Machine-learning estimates for possibly hypothetical materials.

ML-r²SCAN predicts that the Pd host with Cr solute at T = 700 K has a grain boundary segregation free energy of -0.1 eV.

ML-r²SCAN predicts that As4 Ba2 C4 O4 (P-1) has a hole eff. mass of 1.4 mₑ.

ML-r²SCAN gives Al(CN2)F (Cmcm) (at 300 K) a κ$_{L}$ (isotopically pure) of 18 W/(m·K).

ML-r²SCAN gives Co1 Ge2 Hf6 (P-62m) a rigidity modulus of 74 GPa.

ML-r2SCAN+rVV10 predicts that Rh(001) on Li2O(110) (antifluorite structure) (remark: this method failed a lab check) has an interface separation energy of 1.6 J/m2.

ML-r²SCAN predicts that Al6 O12 Te1 (P6) (temperature: 300) has an isotopically pure average lattice thermal conductivity at 300 K (r2SCAN, BTE) of 19 W/(m·K).

ML-r2SCAN+rVV10 gives amorphous silicon-carbon-nitrogen-hydrogen (26 at.% Si, 55 at.% C, 9 at.% N and 10 at.% H, 2.777 g/cm3) (remark: a learned potential made the glass) a ΔE$_{form}$ of 0.2 eV/atom.

ML-r2SCAN+rVV10 with HSE06 band edges gives a substitutional Co impurity at the Mg site (CoMg) in Cd1 Mg2 Te4 Zn1 (Cm) (remark: further charges may be stable) an ε(0/−) − E$_{v}$ of 1.9 eV.

ML-r²SCAN gives MgIr6Pt (Fm-3m) a compression modulus of 307 GPa.

ML-r2SCAN+rVV10 predicts that Ag1 La4 Na3 Se8 (R-3m) has a conduction-band effective mass of 0.7 mₑ.

an ML model of the study of a defect (r2SCAN, against HSE06's band edges, with one trapped carrier's self-interaction removed) gives a substitutional Al impurity at the Mg site (AlMg) in Bi1 Mg1 O5 P1 (P2$_{1}$/c) (remark: further charges may be stable) a defect formation enthalpy at mid-gap E$_{F}$ under the growth conditions most favourable to the defect of 0.0 eV.

ML-r²SCAN gives amorphous silicon aluminum oxynitride (Al/(Si+Al) = 0.3, N/(N+O) = 0.11) (remark: a learned potential made the glass) an energy of formation per atom of -2.7 eV/atom.

an ML model of a dielectric-dependent hybrid+SOC predicts that the junction between β-AlGaO$_{3}$ and β-AlIn$_{x}$Ga$_{1-x}$O$_{3}$ (x = 0.5) grown on β-Ga$_{2}$O$_{3}$(001) (remark: this method failed a lab check) has a VBM of the first layer relative to the second layer of -0.2 eV.

ML-r²SCAN gives Al4 In1 Mg3 Sr2 (P-4m2) a formation energy from the elements of -0.2 eV/atom.

ML-r2SCAN+rVV10 predicts that a Fm-3m CaTe(100)/Fm-3m HoTe(100) junction (remark: this method failed a lab check) has a work of separation per unit area of 0.7 J/m2.

ML-r²SCAN predicts that Au1 O1 Y3(031) (Pnma) has a specific surface energy of 1.3 J/m2.

ML-r²SCAN predicts that F8 Hg2 Rb1 Tl1 (I-4) has a conduction-band effective mass of 0.5 mₑ.

ML-r2SCAN+rVV10 predicts that K1 Rb1 Te4 Tl2(110) (I422) (from the bulk band edges) has an ionization potential of 3.6 eV.

ML-r2SCAN with HSE06 band edges predicts that the NbO/F-terminated diamond(110) interface (remark: this method failed a lab check) has a Schottky barrier height for electrons of 0.9 eV.

ML-r2SCAN+rVV10 with HSE06 band edges predicts that an I4$_{1}$md TaAs(001) contact to P-4m2 InGaP$_{2}$(100) [zincblende (110)] (remark: this method failed a lab check) has a Schottky barrier height for electrons of 1.0 eV.

ML-r²SCAN gives Au5 Mg1 Mn1 (P4/mmm) a free-carrier plasma frequency of 6.2 eV.

ML-r2SCAN, quasi-harmonic to first order predicts that Ba2 Nb1 O14 Sc1 Si1 (P6$_{3}$22) has a r2SCAN-calculated average linear thermal expansivity at T = 300 K of 9 ppm/°C.

ML-r²SCAN predicts that Pt1 Si2 Y2 (P4/mbm) has a direction-averaged coefficient of linear thermal expansion (CLTE) at 300 K of 10 ppm/°C.

ML-r²SCAN predicts that Hf1 Pb2 S6 Th1(001) (P2$_{1}$/c) (from the bulk band edges) has an ionization potential of 5.4 eV.

ML-r2SCAN+rVV10 predicts that Sb1 Te3 (R-3m) has a free-carrier plasma frequency of 9.2 eV.

ML-HSE06+SOC predicts that the junction between Al$_{0.375}$Ga$_{0.625}$As$_{0.875}$P$_{0.125}$ and MgS grown on ZnSe(001) (remark: this method failed a lab check) has a CBM of the second layer relative to the first layer of 0.1 eV.

ML-r²SCAN predicts that Ga27 In3 O48 Rh2 (P1) has a formation energy from the elements of -2.0 eV/atom.

ML-r²SCAN gives Ba1 Ca1 Te2 (R-3m) a compression modulus of 35 GPa.

ML-r²SCAN predicts that Ge1 O4 Zn2 (Fd-3m) has a direction-averaged coefficient of linear thermal expansion (CLTE) at 300 K of 8 ppm/°C.

ML-r2SCAN+rVV10 predicts that a-In$_{0.91}$Hf$_{0.09}$O$_{1.54}$ (remark: a learned potential made the glass) has an E of 112 GPa.

ML-HSE predicts that a substitutional Al impurity at the Zn site (AlZn) in Cd1 Se8 Zn7 (F-43m) (remark: further charges may be stable) has an ε(+/0) − E$_{v}$ of 2.2 eV.

ML-r²SCAN gives La3Zr4Al2Ge5 (C2/m) a rigidity modulus of 61 GPa.